Crystal & Space group & Method & Remark & Result \\
\hline
monoclinic Ca2CoO6Y & P21/c & ML-r2SCAN+U & without LO-TO splitting & highest optical phonon frequency at Γ 689 1/cm \\
orthorhombic Ge4Ta3Zr2(021) surface & Pnma & ML-r2SCAN & - & vacuum work function 4.16 eV \\
HoBeAl4Si4 & P-6m2 & ML-r2SCAN & - & electrical resistivity at 300 K 17.6 micro-ohm cm \\
La2MnTiSe6 & P21/c & ML-r2SCAN & without LO-TO splitting & highest optical phonon frequency at Γ 258 1/cm \\
orthorhombic O12Ta6Y & Imm2 & ML-r2SCAN & - & G-modulus 101 GPa \\
Na(110) on WO3(−101) (monoclinic tungsten trioxide structure) & - & ML-r2SCAN+rVV10 with HSE06 band edges & - & n-type Schottky barrier -0.13 eV \\
monoclinic C7H5O2Cl & P21 & ML-r2SCAN+rVV10 & - & electron effective mass 5.6 m₀ \\
orthorhombic Ga7Ge2(211) surface & Pmna & an ML model of the study of adsorption in HSE06+D4 (starting from r2SCAN's structures) & - & adsorption energy ΔE_S calculated with HSE06+D4 -0.90 eV \\